Approximate values: calculated results with some random noise added.

The predicted binding energy (neutral defects, > 0 is attractive) for the Sn_{In}–Be_{Ga} center in CuAu-type GaInAs₂ (an ordered alloy) (remark: Be_Ga–Sn_In(0) can rearrange into a lower defect), using approximate HSE06, is about 0.6 eV.
Property: ΔE_c (YOBr relative to MoS₂); system: a vertical YOBr/MoS₂ heterostructure of monolayers; approximate r²SCAN+rVV10 with HSE06 band edges value: about 2.40 eV.
In the approximate PBE0 description of Sr on Hf's site next to interstitial H in HfO2 (Pca21), the (-3/-1) transition level above the valence band is about 4.82 eV.
Estimated binding energy (neutral defects, > 0 is attractive) for the S_{O}–Ga_{Si} center in α-quartz silica (P3₂21, trigonal) (approximate HSE06): 1.7 eV.
Property: energy of segregation to the interface from within In₀.₅Al₀.₅P; system: an interfacial Zn impurity occupying the Al, Ga or In site in the In₀.₅Al₀.₅P-on-In₀.₅Ga₀.₅P(001) heterostructure (1.55×10¹⁴ per cm²); approximate r²SCAN value: -0.15 eV.
Within the approximate r²SCAN+rVV10 with HSE06 band edges approximation, the ΔE_c (CdSe relative to BaTiO₃) for F4̄3m CdSe(100) grown on Amm2 BaTiO₃(100) takes the value about -0.4 eV.
The ΔE_c (In₀.₅Al₀.₁₂₅Ga₀.₃₇₅As relative to InP) that approximate HSE06 + SOC assigns to the InP–In₀.₅Al₀.₁₂₅Ga₀.₃₇₅As heterointerface, coherently strained to (001)-oriented InP is about -0.23 eV.
For Fm3̄m MgO(100) grown on Pnnm OsP₂(101), approximate r²SCAN+rVV10 with HSE06 band edges gives the ΔE_c (MgO relative to OsP₂) as 3.17 eV.
If approximate r²SCAN (Ansatz, on a learned potential's structure, mesh ang: 32) is used for a Σ13(510) GB in Mo containing an interstitial O impurity in cavity 1, the resulting segregation energy per defect is -2.03 eV.
Within the approximate HSE06 approximation, the binding energy ((Hf_{Si}-Hf_{Si})′ from Hf_{Si}′ + Hf_{Si}×, > 0 is attractive) for the Hf_{Si}–Hf_{Si} center in beta-silicon nitride takes the value 0.54 eV.
For interstitial Na at the Si₀.₇₅Ge₀.₂₅/Si(001) interface (1.69×10¹⁴ per cm²) (remark: the alloy is an ordered stand-in), the ΔE for impurity transfer (bulk Si → bulk Si₀.₇₅Ge₀.₂₅) at the approximate r²SCAN level of theory is about -0.2 eV.
The short answer is that the approximate HSE06 + SOC ΔE_v (In₀.₀₆₂₅Ga₀.₉₃₇₅As relative to In₀.₃₇₅Al₀.₆₂₅As) for In0.0625Ga0.9375As/In0.375Al0.625As on GaAs(001) is 0.10 eV.
If approximate r²SCAN is used for sulfur replacing germanium or silicon at the interface of Si₀.₅Ge₀.₅ grown on (001)-oriented germanium (0.78×10¹⁴ per cm²) (remark: the alloy is an ordered stand-in), the resulting energy of segregation to the interface from within Si₀.₅Ge₀.₅ is 0.2 eV.
Q: What is the approximate r²SCAN+rVV10 with HSE06 band edges ΔE_v (MoTeSe relative to Mo₀.₇₅W₀.₂₅Se₂) for a vertical Mo₀.₇₅W₀.₂₅Se₂/MoTeSe heterostructure of monolayers (remark: this method failed a lab check: barrier for holes)? A: -0.62 eV.
Evaluating the free energy change per solute atom on segregation from the bulk to grain boundaries for Al alloyed with Ga (T = 450 K) with approximate r²SCAN gives -0.18 eV.
The approximate r²SCAN+rVV10 with HSE06 band edges functional places the ΔE_v (MgTiO₃ relative to KLaS₂) for R3̄ MgTiO₃(0001) grown on R3̄m KLaS₂(0001) at -1.23 eV.
